| crystal | symmetry | system | functional | antisite pair formation energy (nearby sites) [eV] |
|---|---|---|---|---|
| MgRh2Si2 | P2_1/c, no. 14 | rhodium–silicon anti-site defect pair, charge: 0 | ML-r²SCAN | 2.81 |
| CaZrO3 | P6_3/mmc, no. 194 | calcium–zirconium anti-site defect pair, charge: 0 | ML-r²SCAN | 1.44 |
| Mg4GaBi2 | P1 | Mg and Bi on each other's sites, charge: 0 | ML-r²SCAN | 1.26 |
| As2Se2S | C2/m | S and As on each other's sites, charge: 0 | ML-r2SCAN+rVV10 | 1.49 |
| Zr2Mg2In | P4_2/mnm, no. 136 | magnesium–indium anti-site defect pair, charge: 0 | ML-r²SCAN | 0.57 |
| BiSbO4 | Pnna, no. 52 | bismuth–antimony anti-site defect pair, charge: 0 | ML-r²SCAN | 2.34 |
| InCrSi | Pnma, no. 62 | chromium–silicon anti-site defect pair, charge: 0 | ML-r²SCAN | 1.81 |
| Bi2O2S | I4/mmm, no. 139 | bismuth–sulfur anti-site defect pair, charge: 0 | ML-r²SCAN | 4.68 |
| SrHgSn | P63mc | Hg and Sn on each other's sites, charge: 0 | ML-r²SCAN | 0.52 |
| MgGe7Te8 | R3m, no. 160 | germanium–magnesium anti-site defect pair, charge: 0 | ML-r2SCAN+rVV10 | 0.02 |
| ScV5C6 | C2/m, no. 12 | carbon–scandium anti-site defect pair, charge: 0 | ML-r²SCAN | 8.10 |
| Sc21ZnAs9P2 | Cm, no. 8 | scandium–arsenic anti-site defect pair, charge: 0 | ML-r²SCAN | 3.26 |
| Ti6Re2B4W3C5 | P3m1, no. 156 | tungsten–rhenium anti-site defect pair, charge: 0 | ML-r²SCAN | -0.18 |
| Ge4Te3S | R3m, no. 160 | germanium–tellurium anti-site defect pair, charge: 0 | ML-r2SCAN+rVV10 | 1.12 |
| CsMgSi21Te2As5 | P3m1 | As and Te on each other's sites, charge: 0 | ML-r²SCAN | -0.09 |
| LaNiZn | P-62m, no. 189 | zinc–nickel anti-site defect pair, charge: 0 | ML-r²SCAN | 0.57 |